Estimated by a model fitted to DFT

Q: What does ML-estimated r2SCAN+rVV10 give for the Pm-3m LaMg (100)/F-43m SiC (100) interface (remark: this method failed a lab check: work of separation)?
A: The work of separation is 4.24 J/m².

Task: estimate the ML-estimated r2SCAN+rVV10 result for the P63/mmc Er (0001)/I4/mcm Zr2Ni (101) interface.
Answer: work of separation 2.88 J/m²

Q: What does ML-estimated r2SCAN+rVV10 give for the I4/mmm Y2BiO2 (101)/C2/m Hf2Te (001) interface?
A: The work of separation is 1 J/m².

Q: What does ML-estimated r2SCAN+rVV10 give for Pm-3n V3Sn(100) on Pnma Cr3C2(100)?
A: The work of separation is 4.74 J/m².